## Ir₂NiZn₆ in C2/m
ML-r2SCAN results
reflectance (550 nm): 55.5 %

## C2H6Mg in P21/c
ML-r²SCAN + spin-orbit coupling results
valence spin splitting coefficient α: 0.0000 eV Å

## HfAgRhSn in F-43m
ML-r2SCAN results
unscreened plasma energy of free electrons: 2.72 eV

## InSb₀.₁₂₅As₀.₈₇₅/In₀.₅₆₂₅Al₀.₄₃₇₅As₀.₃₁₂₅Sb₀.₆₈₇₅ heterojunction grown on In₀.₉₆₂₅Ga₀.₀₃₇₅P(001)
ML-HSE06 + spin-orbit coupling results
estimated first layer's gap: 0.167 eV